Surrogate-model predictions

{"formula": "film of rock-salt ThGe (100) on tetragonal Ti2N (210)", "xc": "ML-r²SCAN+rVV10", "work of separation [J m⁻²]": 2.45}
{"formula": "film of orthorhombic SrZnO2 (101) on rhombohedral CuInO2 (01-12)", "xc": "ML-r²SCAN+rVV10", "work of separation [J m⁻²]": 1.48}
{"formula": "film of orthorhombic LaAsTe (001) on tetragonal CaHI (001)", "xc": "ML-r²SCAN+rVV10", "work of separation [J m⁻²]": 0.34}
{"formula": "film of rutile-type RuO2 (110) on NaCl-type TbTe (100)", "xc": "ML-r²SCAN+rVV10", "work of separation [J m⁻²]": 2.92}
{"formula": "film of hexagonal C (0001) on rhombohedral LiRhO2 (10-14)", "xc": "ML-r²SCAN+rVV10", "remark": "this method failed a lab check: work of separation", "work of separation [J m⁻²]": 0.64}
{"formula": "Sb (0001) bonded to rutile-structured MgF2 (100)", "xc": "ML-r²SCAN+rVV10", "remark": "this method failed a lab check: a work of adhesion's change between two substrates", "work of separation [J m⁻²]": 0.21}
{"formula": "film of cubic TiC (100) on tetragonal MnIr (112)", "xc": "ML-r²SCAN+rVV10", "work of separation [J m⁻²]": 3.12}
{"formula": "film of cubic Ir (100) on cubic LiZn (100)", "xc": "ML-r²SCAN+rVV10", "work of separation [J m⁻²]": 4.17}
{"formula": "film of MAX-phase Zr2InN (0001) on hexagonal CdSe (10-10)", "xc": "ML-r²SCAN+rVV10", "remark": "this method failed a lab check: work of separation", "work of separation [J m⁻²]": 2.11}
{"formula": "film of tetragonal WO3 (001) on cubic Rb3AuO (100)", "xc": "ML-r²SCAN+rVV10", "work of separation [J m⁻²]": 1}
{"formula": "film of CsCl-type ErMg (111) on hexagonal VP (10-10)", "xc": "ML-r²SCAN+rVV10", "work of separation [J m⁻²]": 2.8}
{"formula": "film of hexagonal SrAg5 (10-10) on tetragonal CuInSe2 (101)", "xc": "ML-r²SCAN+rVV10", "remark": "this method failed a lab check: work of separation", "work of separation [J m⁻²]": 1.58}
{"formula": "film of cubic ZrB12 (100) on orthorhombic MoGe2 (101)", "xc": "ML-r²SCAN+rVV10", "work of separation [J m⁻²]": 2.6}
{"formula": "film of hexagonal Hf2S (10-12) on monazite-type LaVO4 (010)", "xc": "ML-r²SCAN+rVV10", "remark": "this method failed a lab check: work of separation", "work of separation [J m⁻²]": 2.23}
{"formula": "film of tetragonal Ba2Nb5O9 (001) on tetragonal CdSnAs2 (100)", "xc": "ML-r²SCAN+rVV10", "remark": "this method failed a lab check: work of separation", "work of separation [J m⁻²]": 0.77}
{"formula": "film of monoclinic Ti8Se3 (001) on α-Al (100)", "xc": "ML-r²SCAN+rVV10", "work of separation [J m⁻²]": 2.62}
{"formula": "film of orthorhombic Nb5B6 (010) on B2 TbZn (100)", "xc": "ML-r²SCAN+rVV10", "work of separation [J m⁻²]": 3.74}
{"formula": "I41md NbP(103) on Pm-3m Sr3SnO(100)", "xc": "ML-r²SCAN+rVV10", "work of separation [J m⁻²]": 1.7}
{"formula": "P-6m2 ZrTe(10-11) on Fm-3m Rh(111)", "xc": "ML-r²SCAN+rVV10", "work of separation [J m⁻²]": 3.72}
{"formula": "film of tetragonal Nb4O5 (201) on orthorhombic ZrPtGe (001)", "xc": "ML-r²SCAN+rVV10", "work of separation [J m⁻²]": 2.32}
{"formula": "film of tetragonal ZrSiSe (001) on α-Th (111)", "xc": "ML-r²SCAN+rVV10", "work of separation [J m⁻²]": 1.67}
{"formula": "film of α-Ta (110) on cubic NbN (100)", "xc": "ML-r²SCAN+rVV10", "work of separation [J m⁻²]": 3.33}
{"formula": "film of hexagonal Pt2Ge (11-21) on hexagonal BN (0001)", "xc": "ML-r²SCAN+rVV10", "remark": "this method failed a lab check: work of separation", "work of separation [J m⁻²]": 0.4}
{"formula": "film of cubic TaC (100) on hexagonal LaZn5 (10-10)", "xc": "ML-r²SCAN+rVV10", "work of separation [J m⁻²]": 1.84}
{"formula": "film of body-centered cubic V (110) on orthorhombic Sc2Te3 (001)", "xc": "ML-r²SCAN+rVV10", "remark": "this method failed a lab check: work of separation", "work of separation [J m⁻²]": 1.9}
{"formula": "film of tetragonal Nb5Se4 (100) on 1T-PtTe2 (0001)", "xc": "ML-r²SCAN+rVV10", "work of separation [J m⁻²]": 0.29}
{"formula": "Pm-3n Nb3Au(110) on P-43m Cu3VS4(110)", "xc": "ML-r²SCAN+rVV10", "remark": "this method failed a lab check: work of separation", "work of separation [J m⁻²]": 2.88}
{"formula": "film of hexagonal Pm (0001) on CsCl-type ErMg (111)", "xc": "ML-r²SCAN+rVV10", "work of separation [J m⁻²]": 2.07}
{"formula": "film of cubic Ir (111) on rhombohedral LiPb (11-20)", "xc": "ML-r²SCAN+rVV10", "work of separation [J m⁻²]": 2.72}
{"formula": "film of hexagonal NbN (10-12) on cubic MgRh2O4 (100)", "xc": "ML-r²SCAN+rVV10", "remark": "this method failed a lab check: work of separation", "work of separation [J m⁻²]": 5.4}
{"formula": "film of tetragonal KAlF4 (001) on tetragonal RbAlF4 (001)", "xc": "ML-r²SCAN+rVV10", "work of separation [J m⁻²]": 0.73}
{"formula": "film of orthorhombic ScSi (001) on cubic SrTl (111)", "xc": "ML-r²SCAN+rVV10", "work of separation [J m⁻²]": 1.45}